A machine-learned model estimated all of the following values to approximate the stated functional; they are not calculations or measurements. Some random noise has been added.

This section concerns the 1NN complex of substitutional Nb on the Sc site with a vacant Sc site in bixbyite Sc2O3, whose pair binding energy (energy of the isolated neutral defects minus that of the neutral pair) in surrogate HSE06 is 6.27 eV.
In this work, the pair binding energy (neutral charge states, negative if unbound) for the first-neighbour pair formed by a single Mn interstitial and Si at a site normally held by B in zinc-blende BAs at the surrogate HSE06 level is 0.27 eV.
Turning to one Pt atom in an interstitial position bound to the Zn4V complex in Si (Fd-3m) (remark: all defects neutral), the surrogate HSE06 interstitial trapping energy amounts to about 2.3 eV.
The predicted relaxed adhesion energy (work per area to split the interface, minimized over which surface keeps the impurity) for an overlayer of Ni(001) on rutile-type RuO2(110) with S at an areal density of 2.6 nm^-2 at the buried interface (remark: not checked against measurements), using surrogate r2SCAN, is 1.4 J/m2.
Within surrogate r2SCAN, the solute segregation energy (energy with the dopant at its preferred interface site less that with it in the semiconductor) for S on a host lattice site at the plane of contact between Ag and Si(110) (remark: an idealized interface) comes to -2.42 eV.
Checked the surrogate HSE06 binding energy (drop in energy from two distant neutral defects to one neutral pair) for one Sr atom in place of a host Ge atom next to Sb on the Si sublattice in SiGe, ordered as zinc blende (the real alloy is random) and got 1.6 eV.
Note on interstitial S attached to a dopant-vacancy complex of composition Sn3V in Ge (Fd-3m) (remark: all defects neutral): incremental interstitial binding energy with surrogate HSE06 is 3.0 eV.
As for Cu substituting for W paired with H occupying one S site at nearest-neighbour distance in monolayer WS2, the binding energy (energy released when two neutral defects form a neutral pair) with surrogate HSE06 comes out at about 1.9 eV.
